Within ML-HSE06 hybrid DFT, Ba2LaTaO6 (space group Fm-3m) is found to have a high-frequency relative permittivity of 4.04. Within ML-r2SCAN and r2SCAN+rVV10, LiCu3Ni2Ge2S8 (space group P2) is found to have a high-frequency relative permittivity of 10.7. Ti3Mn3B2O12 (space group C2/m) was studied in ML-HSE06 hybrid DFT, where its high-frequency relative permittivity equals 4.53. Within ML-HSE06, on the structure from r2SCAN+U, Na2CuSiO4 (space group C2/m) is found to have a high-frequency relative permittivity of 2.81.